# Surrogate-model predictions for real and hypothetical materials (not calculations)

Crystal	Method	Remark	n-type Schottky barrier height [eV]
diamond(110) covered by Ta₂Ni	ML-r²SCAN with HSE06 band edges	this method failed a lab check	4.34
diamond(001) covered by MnSi	ML-r²SCAN with HSE06 band edges	this method failed a lab check	4.33
TaPt2 on O-terminated diamond(001)	ML-r²SCAN with HSE06 band edges	this method failed a lab check	3.19
Ti3Pt5 on SiGe(001)	ML-r²SCAN with HSE06 band edges	this method failed a lab check	0.70
BePd on diamond(001)	ML-r²SCAN with HSE06 band edges	this method failed a lab check	4.54
Si(110) covered by Ti₃Pd₅, with interfacial Pd	ML-r²SCAN with HSE06 band edges	this method failed a lab check	0.60
AlGaN₂(10-10) covered by Ba	ML-r²SCAN with HSE06 band edges	this method failed a lab check	1.71
H-terminated diamond(111) covered by Pd₂B	ML-r²SCAN with HSE06 band edges	this method failed a lab check	4.66
AlGaAs₂(001) covered by Zr₆FeAl₂	ML-r²SCAN with HSE06 band edges	this method failed a lab check	0.69
Zr2Ni on β-Ga2O3(100)	ML-r²SCAN with HSE06 band edges	this method failed a lab check	0.09
GaN(000-1) covered by TiAl₃	ML-r²SCAN with HSE06 band edges	this method failed a lab check	0.44
ZnS(110) covered by Hf₂Si	ML-r²SCAN with HSE06 band edges	this method failed a lab check	0.99
GaAs(001) covered by TaGe₂	ML-r²SCAN with HSE06 band edges	this method failed a lab check	0.66
Si(001) covered by VPd₃	ML-r²SCAN with HSE06 band edges	this method failed a lab check	0.62
F-terminated diamond(111) covered by Hf₂Si	ML-r²SCAN with HSE06 band edges	this method failed a lab check	0.43
Ge(001) covered by PdSn₃	ML-r²SCAN with HSE06 band edges	this method failed a lab check	0.64